Formula, System, Method, Remark, Trap level Et − Ev (1-/0) [eV]
zircon-type ZrSiO4, zirconium-site niobium, ML-DFT-HSE06, further charges may be stable, 5.93